Y$_{2}$Zr$_{2}$ZnNi (11$\bar{2}$0) (No. 160); ML-DFT-r2SCAN; vacuum work function: 3.4 eV
Au$_{21}$Ge$_{8}$ (101) (No. 88); ML-DFT-r2SCAN; vacuum work function: 4.9 eV
Hf2Se3 (Fddd), (001) surface; ML-DFT-r2SCAN; vacuum work function: 3.9 eV
BaSr$_{6}$Mg$_{2}$ (010) (No. 12); ML-DFT-r2SCAN; vacuum work function: 2.6 eV
SrOs$_{2}$Si$_{2}$ (100) (No. 139); ML-DFT-r2SCAN; vacuum work function: 3.8 eV
BiCo$_{2}$O$_{6}$ (11$\bar{2}$1) (No. 162); ML-DFT-r2SCAN; vacuum work function: 6.3 eV
Mn3S (Cmcm), (010) surface; ML-r2SCAN+rVV10; vacuum work function: 4.0 eV
Er$_{2}$Pt$_{9}$Mn$_{3}$ (100) (No. 15); ML-DFT-r2SCAN; vacuum work function: 4.2 eV
FeAu$_{2}$Zn (110) (No. 225); ML-DFT-r2SCAN; vacuum work function: 4.8 eV
Lu5Ge3 (I4/mcm), (112) surface; ML-DFT-r2SCAN; vacuum work function: 3.1 eV
YScHg (11$\bar{1}$) (No. 11); ML-DFT-r2SCAN; vacuum work function: 3.3 eV
Ga2Cu2Si11Mo6 (Cmcm), (110) surface; ML-DFT-r2SCAN; vacuum work function: 4.4 eV